# Approximate values from a learned model for materials that may not exist

ML-r2SCAN meta-GGA run on Y5Ag2Ga2 (#64) finished: estimated band gap = 0.00 eV
ML-r2SCAN+rVV10 run on Cs4OsH6 (#166) finished: estimated band gap = 1.72 eV
ML-r2SCAN meta-GGA run on Pd5SnSb (#123) finished: estimated band gap = 0.00 eV
ML-r2SCAN+D4 run on Pb2OBrF (Cmme) finished: estimated band gap = 2.83 eV